Output of a DFT surrogate for known or invented materials (not simulated directly).

[ML-r2SCAN] Sr2 Te2 Zn1 (Immm): bulk elastic modulus = 32.8 GPa